# Approximate values from a learned model for real and hypothetical materials (not calculations)

amorphous Te74Ta26 oxide by ML-r2SCAN with HSE06's shift (remark: a learned potential made the glass; this method failed a lab check) => estimated Tauc bandgap E_g 3.69 eV
Mg0.45Hf0.37Lu0.18O1.312N0.099 glass by ML-r2SCAN with HSE06's shift (remark: a learned potential made the glass; this method failed a lab check) => estimated Tauc bandgap E_g 4.60 eV